The numbers that follow are not calculations or measurements: all are machine-learned estimates of what the specified method would give. Some random noise has been added.

At the estimated r2SCAN+rVV10 level, the impurity-modified work of separation for Ba(110) on Ni2Si(210) (Co2Si structure) with 1.86 ML of O where the two meet (remark: this method has passed no lab check, and failed one on pairs that react) is about 0.9 J/m².
Density functional theory with estimated HSE06 puts the neutral complex binding energy for Cu2O (Pn-3m) with the Ag_i defect sitting right next to Sb occupying one O site at about 1.5 eV.
Next is an extra Na atom between lattice sites sitting between the amorphous Hf2La2O7 film and the Si(001) surface (remark: an idealized interface; a learned potential made the glass), where estimated r2SCAN puts the best-site segregation energy (interface minus semiconductor interior) at about -3.0 eV.
The segregation energy (energy change on moving the dopant from inside the semiconductor to its most stable interface site) for an interface between NiSi2 and Si(110) containing a substitutional B atom (remark: an idealized interface), according to estimated r2SCAN, is about -0.9 eV.
Note that the estimated r2SCAN interface segregation energy (referenced to the dopant inside the semiconductor, negative if the best interface site attracts it) for Bi on the Si sublattice at the plane of contact between TiGe2 (C54) and Si(111) (remark: an idealized interface) is about -0.9 eV.
Result for the Pt2Ge/Ge(001) interface with the Li_i defect (remark: an idealized interface), estimated r2SCAN level, segregation energy (final minus initial energy as the dopant leaves the semiconductor interior for the best interface site): -1.1 eV.
This section concerns a single In2Ge2V defect in Si, whose total binding energy (energy released on assembling the neutral cluster from isolated neutral defects) in estimated HSE06 is 4.7 eV.
The estimated HSE06 result for the binding energy (energy released when two neutral defects form a neutral pair) of one Pd atom in place of a host Mo atom and the Zn-on-Mo substitution side by side in monolayer MoS2 is 1.25 eV.
At the estimated r2SCAN level, the segregation energy (negative when the best interface site is more stable than a site inside the semiconductor) for N on a host lattice site at the interface of Si(001) with an overlayer of TiAl3 (remark: an idealized interface) is about -2.69 eV.
In this work, the neutral-pair binding energy for Ge containing one C atom in place of a host Ge atom and W at a site normally held by Ge as nearest neighbours at the estimated HSE06 level is about 1.4 eV.
Estimated r2SCAN segregation energy per atom (most stable interface position minus a position inside the semiconductor) for Si on the Ge sublattice at the interface of amorphous Ga2O3 on Ge(001) (remark: an idealized interface; a learned potential made the glass): about -1.95 eV.
This section concerns the vacancy-dopant cluster Bi3V in Si (Fd-3m) with one F atom in an interstitial position attached (remark: all defects neutral), whose binding energy of the added interstitial in estimated HSE06 is about 2.4 eV.
Property: interstitial-to-cluster binding energy; system: the Zr_i defect attached to a complex of one vacancy and four Sn on adjoining lattice sites in silicon (remark: all defects neutral); estimated HSE06 value: 1.2 eV.
Q: What is the estimated HSE06 binding energy for a single Al atom replacing Si in the first coordination shell of a single In atom replacing Si in SiGe (F-43m) (remark: all defects neutral)? A: 0.41 eV.
Estimated r2SCAN relaxed film-substrate work of separation for a layer of Sb(0001) on a substrate of calcium hexaboride-type YB6(111) with N impurities at 5.2e14 cm⁻² sandwiched between them (remark: not checked against measurements): about 0.0 J/m².
